# A fitted model's guesses for known or invented materials (not first-principles results)

Task: estimate the ML-r²SCAN+rVV10 result for cubic Tl4GeSe3 (No. 221).
Answer: estimated band gap 0.00 eV

Q: What does ML-r²SCAN+rVV10 give for orthorhombic AuTlSb (No. 33)?
A: The estimated band gap is 0.00 eV.